| Compound | Method | Remark | n-type barrier height [eV] |
|---|---|---|---|
| Zr₃Au/GaSb(001) | ML-r2SCAN with HSE06 band edges | this method failed a lab check | 0.29 |
| Nb₃Pt/AlAs(110) | ML-r2SCAN with HSE06 band edges | this method failed a lab check | 0.73 |
| ScCu/InAlAs₂(110) | ML-r2SCAN with HSE06 band edges | this method failed a lab check | 0.27 |
| Au₂Ga/Si(001), with interfacial As | ML-r2SCAN with HSE06 band edges | this method failed a lab check | 0.46 |
| ZrNi₂Si₂/ZnO(0001) | ML-r2SCAN with HSE06 band edges | this method failed a lab check | -0.96 |
| Sc₃In/Si(111) | ML-r2SCAN with HSE06 band edges | this method failed a lab check | 0.20 |
| OsB2 on ZnS(001) | ML-r2SCAN with HSE06 band edges | this method failed a lab check | 1.21 |
| ZrVSi/β-Ga₂O₃(2̄01) | ML-r2SCAN with HSE06 band edges | this method failed a lab check | -0.25 |
| VIr₃/GaP(001) | ML-r2SCAN with HSE06 band edges | this method failed a lab check | 1.11 |
| ScB₁₂/6H-SiC(0001) | ML-r2SCAN with HSE06 band edges | this method failed a lab check | 0.81 |
| MoIr/InAlAs₂(001) | ML-r2SCAN with HSE06 band edges | this method failed a lab check | 0.62 |
| PtGa₂/α-Ga₂O₃(0001) | ML-r2SCAN with HSE06 band edges | this method failed a lab check | 1.16 |
| TiAl₃/ZnS(001) | ML-r2SCAN with HSE06 band edges | this method failed a lab check | 0.92 |
| Ni₃Si/AlGaAs₂(110) | ML-r2SCAN with HSE06 band edges | this method failed a lab check | 0.80 |
| Ni₃Si/4H-SiC(0001) | ML-r2SCAN with HSE06 band edges | this method failed a lab check | 1.57 |
| Mg on diamond(110) | ML-r2SCAN with HSE06 band edges | this method failed a lab check | 4.18 |